Machine-learning estimates, not calculations

| Formula | Functional | Remark | Result |
|---|---|---|---|
| film of cubic LaMg(111) on trigonal CaMg2As2(0001) | ML-estimated r2SCAN+rVV10 | this method failed a lab check: work of separation | separation work 1.3 J/m2 |
| film of rhombohedral Bi4Se3(0001) on tetragonal Sr2ZnN2(001) | ML-estimated r2SCAN+rVV10 | this method failed a lab check: work of separation | separation work 0.7 J/m2 |
| P4/mmm TiAl(001) on P-3m1 SrZn2P2(0001) | ML-estimated r2SCAN+rVV10 | this method failed a lab check: work of separation | separation work 2.8 J/m2 |
| film of tetragonal WSi2(110) on trigonal Sc2C(0001) | ML-estimated r2SCAN+rVV10 | - | separation work 3.6 J/m2 |
| Fe(110) on a TaC(110) substrate | ML-estimated r2SCAN+rVV10 | this method has passed no lab check, and failed one on pairs that react | ideal work of separation (W_sep) 4.7 J/m2 |
| film of monoclinic TiO(20-1) on fcc Rh(100) | ML-estimated r2SCAN+rVV10 | - | separation work 4.3 J/m2 |
| film of orthorhombic Cr3C2(100) on cubic TiNiSn(110) | ML-estimated r2SCAN+rVV10 | this method failed a lab check: work of separation | separation work 3.9 J/m2 |
| film of orthorhombic BaSiO3(001) on tetragonal SrO2(001) | ML-estimated r2SCAN+rVV10 | - | separation work 0.6 J/m2 |
| film of D88 Ti5Si3(0001) on cubic CdF2(111) | ML-estimated r2SCAN+rVV10 | this method failed a lab check: work of separation | separation work 1.9 J/m2 |
| film of cubic CoSi(100) on orthorhombic RuAs2(101) | ML-estimated r2SCAN+rVV10 | this method failed a lab check: work of separation | separation work 2.9 J/m2 |
| Pd(001) on TiSi-ended Ti5Si3(10−11) (Mn5Si3 structure) | ML-estimated r2SCAN+rVV10 | this method has passed no lab check, and failed one on pairs that react | ideal work of separation (W_sep) 4.6 J/m2 |
| Sb(0001) on a LiF(001) substrate | ML-estimated r2SCAN+rVV10 | this method failed a lab check: a work of adhesion's change between two substrates | ideal work of separation (W_sep) 0.2 J/m2 |